Estimated by a model fitted to DFT

TeO3(0001) with a ZnPdF6(0001) overlayer by estimated r2SCAN+rVV10 -> interface separation energy 1.5 J m⁻²
SrAgP(0001) with a TaNi2(001) overlayer by estimated r2SCAN+rVV10 (remark: this method failed a lab check: work of separation) -> interface separation energy 2.71 J m⁻²
Ti(10-11) with a MoB2(10-14) overlayer by estimated r2SCAN+rVV10 -> interface separation energy 5.55 J m⁻²
Cu2MgSiS4(010) with a KMgF3(100) overlayer by estimated r2SCAN+rVV10 -> interface separation energy 0.31 J m⁻²
AgYTe2(100) with a SiO2(001) (P41212) overlayer by estimated r2SCAN+rVV10 -> interface separation energy 1.59 J m⁻²
Nb2O5(100) with a trigonal GeO2(10-10) overlayer by estimated r2SCAN+rVV10 -> interface separation energy 2.76 J m⁻²
HoTe(100) with a NbO(110) overlayer by estimated r2SCAN+rVV10 -> interface separation energy 1.55 J m⁻²
Sr(001)/Ta-terminated TaN(0001) (ε-TaN structure) interface by estimated r2SCAN+rVV10 (remark: this method has passed no lab check, and failed one on pairs that react) -> work of interfacial separation per unit area 2.64 J m⁻²